At the ML-r2SCAN+rVV10 level, a Sc3AuO2(010) slab (space group Cmmm) shows a work function of 2.92 eV. According to ML-DFT (r2SCAN), a Sn2IrO2S(0001) slab (space group P-6m2) has a work function of 4.59 eV.